Machine-learning estimates, not calculations

{"compound": "Mo(110) on top of AgAuF₄(101)", "method": "ML-predicted r²SCAN+rVV10", "remark": "this method failed a lab check: work of separation", "work of separation [J/m²]": 2.99}
{"compound": "I41md NbAs(101) on P63/mmc Ta2AlC(0001)", "method": "ML-predicted r²SCAN+rVV10", "work of separation [J/m²]": 4.14}
{"compound": "BP(111)B on top of cubic ZrO₂(111)", "method": "ML-predicted r²SCAN+rVV10", "work of separation [J/m²]": 1.28}
{"compound": "Fe(100) on top of Gd₃BiO₃(100)", "method": "ML-predicted r²SCAN+rVV10", "remark": "this method failed a lab check: work of separation", "work of separation [J/m²]": 2.35}